Machine-learning estimates (not first-principles results).

crystal, symmetry, method, remark, κ_min [W/(m K)]
Ba2CoP2, "Ibam, no. 72", ML-r2SCAN+rVV10, "probably metallic, and in good metals electrons carry most of the heat", 0.524
CaMnRuP2, "I-4m2, no. 119", ML-r²SCAN, "probably metallic, and in good metals electrons carry most of the heat", 1.14
BaYGe2, "Pmmn, no. 59", ML-r²SCAN, "probably metallic, and in good metals electrons carry most of the heat", 0.527
Ac6TiO3N2, "C2/m, no. 12", ML-r²SCAN, "probably metallic, and in good metals electrons carry most of the heat", 0.586
Rb2AgVTe2Se2, Fdd2, ML-r2SCAN+rVV10, -, 0.261
Y5As2O12, "C2/m, no. 12", ML-r²SCAN, -, 1.46
LaAgPtAl2, P4/nmm, ML-r²SCAN, "probably metallic, and in good metals electrons carry most of the heat", 0.606
Y6SiSb2Rh3, "P4/mmm, no. 123", ML-r2SCAN+rVV10, "probably metallic, and in good metals electrons carry most of the heat", 0.623